Learned estimates of DFT results

When Ag6Au5Sn (space group Immm) is calculated with ML-r2SCAN, the interband ε2 (2 eV) is 7.
When La4SnB2S (space group P-6m2) is calculated with ML-r2SCAN, the interband ε2 (2 eV) is 11.
When trigonal Tb2Al3Cu (space group P-3m1, trigonal) is calculated with ML-r2SCAN, the interband ε2 (2 eV) is 21.
When orthorhombic La2IrAl (space group Pnma, orthorhombic) is calculated with ML-r2SCAN, the interband ε2 (2 eV) is 18.